Surrogate-model predictions (not simulated directly).

[ML-GGA-PBEsol] MnFeGe [Pnma]: electron-phonon resistivity at 300 K = 38.0 μΩ cm
[ML-r²SCAN] amorphous SiO2/HfO2 with an oxide layer of 75% Te and 25% In (remark: a learned potential made the glass; this method failed a lab check; the HfO2 is largely crystalline): change in threshold voltage = -0.676 V
[ML-r²SCAN with HSE06's shift] amorphous hafnium aluminum lanthanum silicon oxynitride (Al/(Hf+Al+La+Si) = 0.27, La/(Hf+Al+La+Si) = 0.18, Si/(Hf+Al+La+Si) = 0.17, N/(N+O) = 0.48) (remark: a learned potential made the glass; this method failed a lab check): predicted optical band gap Eg from the Tauc plot = 3.76 eV
[ML-r²SCAN+rVV10 with HSE06 band edges] rhombohedral Bi2Se3(0001)/tetragonal CuGaS2(101) heterostructure: valence band offset of Bi2Se3 with respect to CuGaS2 = -0.28 eV
[ML-r²SCAN+rVV10] amorphous Hf47Na36Nb17 oxide (remark: a learned potential made the glass): energy of formation = -3.19 eV/atom
[ML-r²SCAN+U and HSE06] NiFe2TaO6 [P1]: electronic dielectric constant = 5.06
[ML-r²SCAN, quasi-harmonic to first order] Mo5B2As [R3]: average linear CTE at 300 K (r2SCAN) = 6.4 ppm/K
[ML-r²SCAN] CaIn on amorphous HfO2 (remark: a learned potential made the glass): unrelaxed work of separation = 2.50 J/m2